Properties predicted by machine learning for materials that may not exist (not simulated directly)

With ML-r2SCAN meta-GGA, we obtain for ScH₆P₃O₁₂ in R3c, no. 161 an electronic permittivity of 2.3.
Calculations on BaBiBS4 in P-1 with ML-HSE06 hybrid DFT yield an electronic permittivity of 5.7.
With ML-HSE06 hybrid DFT, we obtain for Mg2Hf3O8 in P4332 an electronic permittivity of 3.3.
With ML-r2SCAN meta-GGA, we obtain for ordered Mg₀.₈Cd₀.₂O in C2/m, no. 12 an electronic permittivity by r2SCAN of 3.4.
With ML-HSE06, on the structure from r²SCAN+U, we obtain for Na3Co(NO2)6 in R-3 an electronic permittivity of 2.6.
With ML-HSE06, on the structure from r²SCAN, we obtain for Fe₈MnCa₃O₁₆ in Pm, no. 6 an electronic permittivity in HSE06 of 5.1.
Calculations on GaCd₂AgS₄ in I4̄2m, no. 121 with ML-HSEsol yield an electronic permittivity of 5.4.
With ML-r²SCANh, we obtain for GeTe₂O₆ in P2₁/c, no. 14 an electronic permittivity of 3.5.
With ML-r2SCAN meta-GGA, we obtain for AmCa₃IF₇ in P6̄2m, no. 189 an electronic permittivity by r2SCAN of 3.2.
Calculations on YNbO4 in P21/c with ML-r2SCAN meta-GGA yield an electronic permittivity by r2SCAN of 5.0.
With ML-HSE06 hybrid DFT, we obtain for NiSb2F8 in P-1 an electronic permittivity of 2.6.
Calculations on ordered Sn₀.₂₅Ge₀.₇₅I₂ in R3̄m, no. 166 with ML-r²SCAN and r²SCAN+rVV10 yield an electronic permittivity of 7.0.
Calculations on Cs₃BS₃ in R3m, no. 160 with ML-HSE06 hybrid DFT yield an electronic permittivity of 3.2.
Calculations on Ti₃La₂Cs₂O₁₀ in C2/c, no. 15 with ML-HSE06, on the structure from r²SCAN+U yield an electronic permittivity of 4.2.
With ML-r2SCAN meta-GGA, we obtain for VTlBr3 in Pnma an electronic permittivity by r2SCAN of 4.5.
With ML-r2SCAN meta-GGA, we obtain for Sn₂RbCsI₆ in Pmc2₁, no. 26 an electronic permittivity of 6.8.